# Surrogate-model predictions for known or invented materials

A S monovacancy in orthorhombic S₃Y₂ in #70 was studied in ML-DD-RSH-CAM (remark: further charges may be stable), where its (+/0) donor level above the valence band equals 2.94 eV. Interstitial Li in Li2NiO2 in Amm2 (in the growth that favours it most) was studied in ML-r2SCAN with HSE06 band edges (remark: further charges may be stable), where its E_form (EF at midgap) equals 1.96 eV. amorphous N66Si34 at 3.016 g/cm³ was studied in ML-r2SCAN+rVV10 (remark: a learned potential made the glass), where its modulus of elasticity equals 280 GPa. Within ML-DFT-HSE06, Zn on the O site in trigonal Cr₂O₈Pt in #147 (remark: further charges may be stable) is found to have a (+/0) donor level above the valence band of 1.84 eV.